ML estimates:

ML-r2SCAN, quasi-harmonic to first order run on InTiN2 in P4/nmm finished: mean linear thermal expansion coefficient at 300 K from r2SCAN = 9.9 10⁻⁶/K
ML-r²SCAN run on SrAg₂Si₂ in I4/mmm, no. 139 finished: average linear thermal expansivity at T = 300 K = 16.3 10⁻⁶/K
ML-r²SCAN run on TbAl₆GaO₁₂ in Amm2, no. 38 finished: average linear thermal expansivity at T = 300 K = 4.7 10⁻⁶/K
ML-r2SCAN, quasi-harmonic to first order run on Zr₂NbNi₃Rh₃ in P4/mmm, no. 123 finished: mean linear thermal expansion coefficient at 300 K from r2SCAN = 8.8 10⁻⁶/K
ML-r2SCAN, quasi-harmonic to first order run on Y₇Mg₈ZnCu₈Au₈ in Immm, no. 71 finished: mean linear thermal expansion coefficient at 300 K from r2SCAN = 15.7 10⁻⁶/K
ML-r²SCAN run on TiAl₃ in I4/mmm, no. 139 finished: average linear thermal expansivity at T = 300 K = 10.0 10⁻⁶/K
ML-r²SCAN run on Zn₈TeS₇ in F4̄3m, no. 216 finished: average linear thermal expansivity at T = 300 K = 7.7 10⁻⁶/K
ML-r2SCAN, quasi-harmonic to first order run on Mn₄Cu₂Ga₂N in P4/mmm, no. 123 finished: mean linear thermal expansion coefficient at 300 K from r2SCAN = 14.8 10⁻⁶/K
ML-r²SCAN run on Os3Co3Bi2 in R3m finished: average linear thermal expansivity at T = 300 K = 11.3 10⁻⁶/K
ML-r2SCAN, quasi-harmonic to first order run on UMgLi in F4̄3m, no. 216 finished: mean linear thermal expansion coefficient at 300 K from r2SCAN = 18.5 10⁻⁶/K
ML-r2SCAN, quasi-harmonic to first order run on Ta3YN2 in Immm finished: mean linear thermal expansion coefficient at 300 K from r2SCAN = 5.6 10⁻⁶/K
ML-r2SCAN, quasi-harmonic to first order run on Ba3Fe4Rh2O12 in P1 finished: mean linear thermal expansion coefficient at 300 K from r2SCAN = 9.1 10⁻⁶/K